Neural-network predictions for known or invented materials (not calculations).

(SF6)7(TeF6) (space group Im-3m)
functional: ML-r2SCAN+rVV10
electron band mass: 4.7 m₀

BaSrY2S5 (space group Pnma)
functional: ML-DFT (r2SCAN)
electron band mass: 0.60 m₀

KNb5O13 (space group P6322)
functional: ML-DFT (r2SCAN)
electron band mass: 2.66 m₀

TlScO2 (space group R-3m)
functional: ML-DFT (r2SCAN)
electron band mass: 0.41 m₀

Nb2As2Se5O5 (space group R3)
functional: ML-DFT (r2SCAN)
electron band mass: 1.41 m₀

Zr2Nb2TcMoO12 (space group R3)
functional: ML-r2SCAN+U
electron band mass: 4.9 m₀

Sr2GeNbO6 (space group C2)
functional: ML-DFT (r2SCAN)
electron band mass: 1.49 m₀

Dy2Ge2O7 (space group Fd-3m)
functional: ML-r2SCAN, without spin-orbit coupling, over all directions
electron band mass: 0.36 m₀

BaLaAgSe3 (space group Cmcm)
functional: ML-r2SCAN+rVV10
electron band mass: 0.76 m₀

MnSnW2O8 (space group Pc)
functional: ML-r2SCAN+U
electron band mass: 3.0 m₀

AuGaSiO5 (space group Pnnm)
functional: ML-DFT (r2SCAN)
electron band mass: 2.56 m₀

C16H12Ca3N2O16 (space group P-1)
functional: ML-r2SCAN+rVV10
electron band mass: 8.7 m₀

InTaWO6 (space group Ima2)
functional: ML-DFT (r2SCAN)
electron band mass: 1.81 m₀

Y3InS6 (space group P3m1)
functional: ML-DFT (r2SCAN)
electron band mass: 0.62 m₀

Ag2ReCl6 (space group R-3)
functional: ML-r2SCAN+rVV10
electron band mass: 2.9 m₀

C9H12Co2O (space group P21)
functional: ML-r2SCAN+rVV10
electron band mass: 9.7 m₀

Rb2ZrTe3O12 (space group R-3m)
functional: ML-DFT (r2SCAN)
electron band mass: 0.49 m₀

RbCeRuH6 (space group F-43m)
functional: ML-DFT (r2SCAN)
electron band mass: 13.7 m₀

Se16H16N2OCo (space group P-1)
functional: ML-r2SCAN+rVV10
electron band mass: 3.3 m₀

NaInMoWO8 (space group P-1)
functional: ML-r2SCAN+rVV10
electron band mass: 5.4 m₀

Li3NpV2S6 (space group Cc)
functional: ML-HSE06 + SOC
electron band mass: 9.3 m₀

K7O2IBr2 (space group I4/mmm)
functional: ML-r2SCAN+rVV10, without spin-orbit coupling, over all directions
electron band mass: 0.42 m₀

K11Al7Si4Mo2O12 (space group I4/mmm)
functional: ML-DFT (r2SCAN)
electron band mass: 0.71 m₀

Ni2CoTi3(AsO4)6 (space group P1)
functional: ML-r2SCAN+U
electron band mass: 17.7 m₀

NaPdHfF7 (space group Pnna)
functional: ML-DFT (r2SCAN)
electron band mass: 33 m₀

SrCd7Mn5Ti3O22 (space group P1)
functional: ML-r2SCAN+U
electron band mass: 1.95 m₀

KPuTlWO6 (space group R3m)
functional: ML-r2SCAN+U
electron band mass: 5.0 m₀

LiPa2SbO8 (space group F222)
functional: ML-DFT (r2SCAN)
electron band mass: 8.3 m₀

Bi2GeS5 (space group P-1)
functional: ML-r2SCAN+rVV10
electron band mass: 0.49 m₀

MgZnAu3F14 (space group P1)
functional: ML-DFT (r2SCAN)
electron band mass: 9.2 m₀

K3Sr2NpO6 (space group C2/m)
functional: ML-DFT (r2SCAN)
electron band mass: 16.7 m₀

Sr4ScTa4BiO17 (space group P-1)
functional: ML-DFT (r2SCAN)
electron band mass: 1.09 m₀